Estimated by a model fitted to DFT

We ran ML-predicted HSE on the copper–carbon complex (Cu_{i}–C_{Si}) in zincblende SiGe (an ordered alloy) and found that its complex binding energy (neutral pair from neutral constituents, energy cost of separating the pair) is 0.44 eV.
When the sodium–magnesium complex (Na_{i}–Mg_{Hf}) in hafnium(IV) oxide in Pca2_1 is calculated with ML-HSE, the complex binding energy (Fermi energy at the conduction band edge, energy cost of separating the pair) is 0.26 eV.
We ran estimated HSE on the strontium–antimony complex (Sr_{Ge}–Sb_{Ge}) in rutile germanium(IV) oxide and found that its complex binding energy (Sb_{Ge}• + Sr_{Ge}′′ -> (Sb_{Ge}–Sr_{Ge})′, energy cost of separating the pair) is 0.79 eV.
We ran surrogate HSE on the copper–silver complex (Cu_{i}–Ag_{Si}) in elemental silicon and found that its complex binding energy (Fermi energy at the valence band edge, energy cost of separating the pair) is 0.45 eV.
When the hydrogen–antimony complex (H_{i}–Sb_{Al}) in α-aluminum(III) oxide in R-3c is calculated with ML-predicted HSE, the complex binding energy (Fermi energy at mid-gap, energy cost of separating the pair) is 0.06 eV.
We ran ML-predicted HSE on the chlorine–zinc complex (Cl_{i}–Zn_{Al}) in rhombohedral perovskite lanthanum aluminium oxide and found that its complex binding energy (neutral pair from neutral constituents, energy cost of separating the pair) is 2.05 eV.
We ran ML-HSE on the vacancy–sulfur complex (Va_{Ti}–S_{O}) in anatase (titanium(IV) oxide) and found that its complex binding energy (S_{O}•••••• + Va_{Ti}× -> (S_{O}–Va_{Ti})••••••, energy cost of separating the pair) is 3.88 eV.
When Cu on Ga's site next to interstitial Na in zinc-blende GaP in F-43m is calculated with ML-predicted HSE, the complex binding energy (Cu_{Ga}′′ + Na_{i}• -> (Cu_{Ga}–Na_{i})′, energy cost of separating the pair) is 1.04 eV.
We ran surrogate HSE on the chlorine–carbon complex (Cl_{i}–C_{O}) in ceria (ceric oxide) in Fm-3m and found that its complex binding energy (C_{O}•• + Cl_{i}• -> (C_{O}–Cl_{i})•••, energy cost of separating the pair) is 1.22 eV.
When the beryllium–carbon complex (Be_{i}–C_{O}) in monoclinic gallium sesquioxide is calculated with estimated HSE, the complex binding energy (C_{O}′′ + Be_{i}•• -> (C_{O}–Be_{i})×, energy cost of separating the pair) is 3.01 eV.
We ran ML-HSE on interstitial Cl next to interstitial Na in zinc-blende InP in F-43m and found that its complex binding energy (Cl_{i}′ + Na_{i}• -> (Cl_{i}–Na_{i})×, energy cost of separating the pair) is 0.54 eV.
We ran estimated HSE on As on Zr's site next to a vacancy of O in HfZrO4 in Pc (an ordered alloy) and found that its complex binding energy (As_{Zr}′′′ + Va_{O}× -> (As_{Zr}–Va_{O})′′′, energy cost of separating the pair) is 1.7 eV.
We ran ML-predicted HSE on the zirconium–silicon complex (Zr_{In}–Si_{Ga}) in CuAu-I ordered InGaAs2 (an ordered alloy) and found that its complex binding energy (Si_{Ga}• + Zr_{In}• -> (Si_{Ga}–Zr_{In})••, energy cost of separating the pair) is -0.27 eV.
We ran surrogate HSE on As on O's site next to interstitial H in rutile SnO2 in P42/mnm and found that its complex binding energy (As_{O}••••• + H_{i}• -> (As_{O}–H_{i})••••••, energy cost of separating the pair) is -1.38 eV.
We ran ML-HSE on the manganese–magnesium complex (Mn_{Zn}–Mg_{Zn}) in indium gallium zinc oxide in P2/m (an ordered alloy) and found that its complex binding energy (Mg_{Zn}× + Mn_{Zn}••• -> (Mg_{Zn}–Mn_{Zn})•••, energy cost of separating the pair) is -0.05 eV.
We ran estimated HSE on In on Ga's site next to Li on Ga's site in zinc-blende GaAs in F-43m and found that its complex binding energy (In_{Ga}× + Li_{Ga}× -> (In_{Ga}–Li_{Ga})×, energy cost of separating the pair) is 0.05 eV.